Properties predicted by machine learning for known or invented materials

* NbNiSi2 (space group Pnma, No. 62): ML-DFT-r2SCAN formation energy -0.55 eV per atom
* La3GaAl2 (space group P4/mmm): ML-DFT-r2SCAN shear modulus 29.5 GPa